Formula  Space group  System  Functional  Remark  Result
KBa2P5O15  F-43m  -  ML-DFT (r2SCAN)  -  K0 41.9 GPa
KHf₂SbSe₆  P-31m  -  ML-DFT (r2SCAN)  -  average electron effective mass 1.10 mₑ
ZnHfN₂  P3m1  -  ML-DFT (r2SCAN)  -  static εr 35.4
CaSnF₆  R-3  Caᵢ center, in the growth that favours it most  ML-r2SCAN with HSE06 band edges  further charges may be stable  midgap formation energy -0.40 eV
SrCa₂PbBr₈  P2/m  -  ML-r2SCAN+rVV10  -  average electron effective mass 1.10 mₑ
V2Mo2O11  R-3m  interstitial Mo, in the growth that favours it most  ML-r2SCAN with HSE06 band edges  further charges may be stable  midgap formation energy -1.86 eV
LiSrP3O9  P-1  -  ML-DFT (r2SCAN)  without LO-TO splitting  ω_max(Γ) 1304 1/cm
Sr₃GeO  Pnma  V_O center, in the growth that favours it most  ML-r2SCAN+rVV10 with HSE06 band edges  further charges may be stable  midgap formation energy 0.83 eV
largely disordered Zr3Rh on amorphous SiO2  -  -  ML-DFT (r2SCAN)  a learned potential made the glass; this method failed a lab check  effective work function of the metal on the dielectric 3.55 eV
orthorhombic CaZrO₃ (100) contacted by fcc Pt (100)  -  -  ML-r2SCAN+rVV10 with HSE06 band edges  this method failed a lab check  ΦBn 2.52 eV
TiSi₂ (010) (Cmcm)/pyroxene-type BiGaO₃ (010)  -  -  ML-r2SCAN+rVV10  this method failed a lab check  work per unit area to separate the interface into two free surfaces 1.20 J/m2
MnMgYGa  F-43m  -  ML-DFT (r2SCAN)  -  free-carrier plasma frequency 4.00 eV
cubic BaZrO₃ (100) covered by hexagonal MoTe₂ (0001)  -  -  ML-r2SCAN+rVV10 with HSE06 band edges  -  VBO (film − the substrate) 1.27 eV
RbPb₂Sn₂(103) surface  I4/mmm  -  ML-r2SCAN+rVV10  -  work function φ 3.68 eV
amorphous Al70Y30 oxynitride with 50% N  -  -  ML-r2SCAN+rVV10  a learned potential made the glass  volumetric mass density 3.83 g/cm3
ScIn₃S₆  R-3m  Inᵢ center, in the growth that favours it most  ML-r2SCAN+rVV10 with HSE06 band edges  further charges may be stable  midgap formation energy -0.84 eV
CaBi₂O₆  P321  -  ML-DFT (r2SCAN)  without LO-TO splitting  ω_max(Γ) 638 1/cm
cubic GaP (110) covered by β-PbF₂ (111)  -  -  ML-r2SCAN+rVV10 with HSE06 band edges  -  VBO (film − the substrate) -2.89 eV
TcBe–amorphous Al₂O₃ interface  -  -  ML-DFT (r2SCAN)  a learned potential made the glass  work of adhesion Wad for rigid separation 2.49 J/m2
PbFCl-type NdSeF(001) surface  -  -  ML-DFT (r2SCAN)  -  surface energy 0.45 J/m2
AcZrO₂N  Pc  -  ML-hybrid DFT (HSE06)  -  ε_inf 5.44
Ca₃Hf₂NbN₆  C2/m  -  ML-DFT (r2SCAN)  -  E_form -1.68 eV per atom
WSb3(PO4)6  R3  -  ML-hybrid DFT (HSE06)  -  ε_inf 3.13
InP₀.₈₁₂₅As₀.₁₈₇₅/AlSb₀.₀₆₂₅As₀.₉₃₇₅ heterojunction (substrate: InP(001))  -  -  ML-HSE06+SOC  this method failed a lab check  CBO (second layer − the first layer) 0.43 eV